Machine-learning estimates, not calculations

## monoclinic HfO2, interstitial Na in the first coordination shell of one Li atom in an interstitial position
estimated HSE06 results
remark: shallow levels aren't counted
ε(+2/0) measured down from the conduction band edge: 0.63 eV